Rough figures, taken from calculations and perturbed at random

With approximate HSE06, we obtain for Al on Hf's site next to Sr on Hf's site in monoclinic HfO2 (remark: the host may rearrange around Al_Hf–Sr_Hf(+1); a lower state of Al_Hf–Sr_Hf(+1) may be missing; the host may rearrange around Al_Hf–Sr_Hf(0)) a E(+1/0) − E_VBM of 0.33 eV.